Estimated by a model fitted to DFT

## Rb2PtS2(011) on an InGaN2(100) [wurtzite (11-20)] substrate
ML-r²SCAN+rVV10 results
work per unit area to separate the interface into two free surfaces: 0.6 J m⁻²

## Im-3m W(110) on Cmce CoGe2(201)
ML-r²SCAN+rVV10 results
work per unit area to separate the interface into two free surfaces: 4.2 J m⁻²

## δ-NbN(100) on a LaCu2(10-11) substrate
ML-r²SCAN+rVV10 results
work per unit area to separate the interface into two free surfaces: 1.9 J m⁻²

## LaZn(110) on a Pd7Se2(001) substrate
ML-r²SCAN+rVV10 results
work per unit area to separate the interface into two free surfaces: 3.2 J m⁻²